{"formula": "pyrope (Mg3Al2Si3O12)", "xc": "ML-r²SCAN", "remark": "without LO-TO splitting", "highest zone-center phonon frequency [cm-1]": 1051}
{"formula": "lithium scandate (LiScO2)", "sg": "Pmmn", "xc": "ML-r2SCAN+U", "remark": "without LO-TO splitting", "highest zone-center phonon frequency [cm-1]": 616}
{"formula": "EuGeN2", "sg": "R-3m", "xc": "ML-HSE06", "remark": "without LO-TO splitting", "highest zone-center phonon frequency [cm-1]": 779}
{"formula": "Zn(NH2)F", "sg": "Pna21", "xc": "ML-r²SCAN", "remark": "without LO-TO splitting", "highest zone-center phonon frequency [cm-1]": 3605}
{"formula": "Cr2 O5 V1", "sg": "I41/amd", "xc": "ML-r2SCAN+U", "remark": "without LO-TO splitting", "highest zone-center phonon frequency [cm-1]": 843}
{"formula": "Sr3GeN2Cl2", "sg": "Cm", "xc": "ML-r²SCAN", "remark": "without LO-TO splitting", "highest zone-center phonon frequency [cm-1]": 633}
{"formula": "ordered Cs3.5K0.5WS5", "sg": "P21", "xc": "ML-r2SCAN+U", "remark": "without LO-TO splitting", "highest zone-center phonon frequency [cm-1]": 465}
{"formula": "F10 Fe2 O2 Rb6 Zn1", "sg": "I4/mmm", "xc": "ML-PBEsol+U", "remark": "without LO-TO splitting", "highest zone-center phonon frequency [cm-1]": 671}
{"formula": "Si1 Ta1", "sg": "P213", "xc": "ML-r²SCAN", "remark": "without LO-TO splitting", "highest zone-center phonon frequency [cm-1]": 403}
{"formula": "Al6 Ge8 O1 Sr13", "sg": "C2/m", "xc": "ML-r²SCAN", "remark": "without LO-TO splitting", "highest zone-center phonon frequency [cm-1]": 429}
{"formula": "Ag1 Bi1 O2", "sg": "Cmcm", "xc": "ML-r²SCAN", "remark": "without LO-TO splitting", "highest zone-center phonon frequency [cm-1]": 562}
{"formula": "Ag2 Fe1 Li1 O8 Sb2", "sg": "P-3", "xc": "ML-r2SCAN+U", "remark": "without LO-TO splitting", "highest zone-center phonon frequency [cm-1]": 713}
{"formula": "Ag1 I3 O10 Pb1", "sg": "F-43m", "xc": "ML-r²SCAN", "remark": "without LO-TO splitting", "highest zone-center phonon frequency [cm-1]": 809}
{"formula": "La1 Li1 S2", "sg": "R-3m", "xc": "ML-r²SCAN", "remark": "without LO-TO splitting", "highest zone-center phonon frequency [cm-1]": 296}
{"formula": "In2 Sc3 Te6", "sg": "C2/m", "xc": "ML-r²SCAN", "remark": "without LO-TO splitting", "highest zone-center phonon frequency [cm-1]": 216}
{"formula": "Ac1 La1 O2 Te1", "sg": "P3m1", "xc": "ML-r2SCAN0", "remark": "without LO-TO splitting", "highest zone-center phonon frequency [cm-1]": 396}
{"formula": "Ba1 Hf1 O9 Si3", "sg": "P-6c2", "xc": "ML-r²SCAN", "remark": "without LO-TO splitting", "highest zone-center phonon frequency [cm-1]": 1131}
{"formula": "ZnGeAsP", "sg": "Cc", "xc": "ML-r²SCAN", "remark": "without LO-TO splitting", "highest zone-center phonon frequency [cm-1]": 373}
{"formula": "BaNi2F6", "sg": "P-31m", "xc": "ML-r2SCAN+U", "remark": "without LO-TO splitting", "highest zone-center phonon frequency [cm-1]": 454}
{"formula": "calcium selenate (CaSeO4)", "sg": "P21", "xc": "ML-r²SCAN", "remark": "without LO-TO splitting", "highest zone-center phonon frequency [cm-1]": 935}
{"formula": "F12 P2 Pt1", "sg": "P-1", "xc": "ML-r2SCAN+rVV10", "remark": "without LO-TO splitting", "highest zone-center phonon frequency [cm-1]": 962}
{"formula": "C1 S2 Sc3", "sg": "P-3m1", "xc": "ML-r²SCAN", "remark": "without LO-TO splitting", "highest zone-center phonon frequency [cm-1]": 517}
{"formula": "Mo1 O8 P2 Sr1", "sg": "C2/m", "xc": "ML-r2SCAN+U", "remark": "without LO-TO splitting", "highest zone-center phonon frequency [cm-1]": 1195}
{"formula": "Al1 Na1 S4 Sn1", "sg": "I-4", "xc": "ML-r²SCAN", "remark": "without LO-TO splitting", "highest zone-center phonon frequency [cm-1]": 442}
{"formula": "ordered SrHf0.5Ti0.5Sc2S6", "sg": "Pc", "xc": "ML-r²SCAN", "remark": "without LO-TO splitting", "highest zone-center phonon frequency [cm-1]": 380}
{"formula": "ordered Ba0.25Sr0.25Ca0.5SeO", "sg": "P21", "xc": "ML-HSEsol", "remark": "without LO-TO splitting", "highest zone-center phonon frequency [cm-1]": 735}
{"formula": "Ge1 Nb2 O6", "sg": "C2/c", "xc": "ML-r²SCAN", "remark": "without LO-TO splitting", "highest zone-center phonon frequency [cm-1]": 905}
{"formula": "CdHgGe6Se3S11", "sg": "P21/c", "xc": "ML-r2SCAN+rVV10", "remark": "without LO-TO splitting", "highest zone-center phonon frequency [cm-1]": 426}
{"formula": "Nb2 O13 Se4", "sg": "P1", "xc": "ML-r²SCAN", "remark": "without LO-TO splitting", "highest zone-center phonon frequency [cm-1]": 983}
{"formula": "Ca1 Sc2 Te4", "sg": "Pnma", "xc": "ML-r²SCAN", "remark": "without LO-TO splitting", "highest zone-center phonon frequency [cm-1]": 262}
{"formula": "NaCrP", "sg": "Pnma", "xc": "ML-r²SCAN", "remark": "without LO-TO splitting", "highest zone-center phonon frequency [cm-1]": 365}
{"formula": "Cd1 F5 In1", "sg": "C2/c", "xc": "ML-r2SCAN+U", "remark": "without LO-TO splitting", "highest zone-center phonon frequency [cm-1]": 567}